Machine-learning estimates, not calculations

crystal	theory	remark	work of interfacial separation [J/m²]
Ir2Si (100) (Pnma)/Pb (100) (Fm-3m) interface	estimated r²SCAN+rVV10	-	2.62
Zr5Ge3 (10-10) (P6_3/mcm)/RbAu (110) (Pm-3m) interface	estimated r²SCAN+rVV10	this method failed a lab check: work of separation	1.58
CuS (0001) (P6_3/mmc)/ZnS (0001)A (P6_3mc) interface	estimated r²SCAN+rVV10	this method failed a lab check: work of separation	0.55
PdCu3 (100) (Pm-3m)/ZrSiS (001) (P4/nmm) interface	estimated r²SCAN+rVV10	-	1.6
CuGaO2 (01-12) (R-3m)/GaSb (110) (F-43m) interface	estimated r²SCAN+rVV10	-	0.68
Ni2In3 (01-11) (P-3m1)/Na3OCl (110) (Pm-3m) interface	estimated r²SCAN+rVV10	this method failed a lab check: work of separation	0.95
LaMg2 (100) (Fd-3m)/TmAu (100) (Pm-3m) interface	estimated r²SCAN+rVV10	-	2.38
Hf2Ge (112) (I4/mcm)/CaO2H2 (0001) (P-3m1) interface	estimated r²SCAN+rVV10	this method failed a lab check: work of separation	0.93
Ga3PO7 (11-20) (R3m)/BaS (100) (Fm-3m) interface	estimated r²SCAN+rVV10	-	1.77
NbN (10-10) (P-6m2)/YGe3 (001) (Cmcm) interface	estimated r²SCAN+rVV10	-	1.48
WC (11-20) (P-6m2)/Ta2Si (112) (I4/mcm) interface	estimated r²SCAN+rVV10	-	5.52
Fe3Al2Si4 (001) (Cmcm)/Ni3Sn4 (100) (C2/m) interface	estimated r²SCAN+rVV10	-	3.02